Rough figures, taken from calculations and perturbed at random

At the approximate r2SCAN level, diffusing Br interstitials in the -1 charge state in Y3Al5O12 (garnet) (remark: In r2SCAN a form with the displaced host atom further from the guest, or the host further rearranged, lies up to 0.9 eV below the lowest compact form) shows a migration enthalpy (in all three dimensions) of 0.82 eV. At the approximate HSE06 level, the +1 state of Mo_i in SiC in P63mc (4H, unpaired electrons: 1) shows a migration energy (within the (0 0 1) plane) of 3.49 eV. At the approximate r2SCAN level, vanadium migration by the interstitial mechanism in CaF2 in Fm-3m (fluorite-type, charge +3, unpaired electrons: 2) (remark: r2SCAN's barrier changed by -0.44 eV from the smaller supercell to the larger, so it may not be converged in the cell's size) shows a three-dimensional migration energy of 2.44 eV. At the approximate r2SCAN level, Ge migration by the interstitial mechanism in GaAs in F-43m (zinc-blende, charge 0) shows a hopping barrier for long-range diffusion (in all three dimensions) of 0.88 eV. At the approximate r2SCAN level, Mn_i, q = +2 in ZrO2 in P21/c (monoclinic, unpaired electrons: 3) (remark: If the spin changes on the way, to 5 unpaired electrons, the barrier in r2SCAN could be as low as 2.84 eV; If the spin changes on the way, to 5 unpaired electrons, the barrier in HSE06 could be as low as 2.46 eV) shows an activation energy for migration (along [1 0 1]) of 2.61 eV. At the approximate HSE06 level, the +3 state of N interstitial in TiO2 (rutile) shows a migration barrier (in all three dimensions) of 1.08 eV. At the approximate HSE06 level, interstitial tungsten diffusion in GeO2 in P42/mnm (rutile, charge +3, unpaired electrons: 1) shows a diffusion barrier (along [0 0 1]) of 2.33 eV.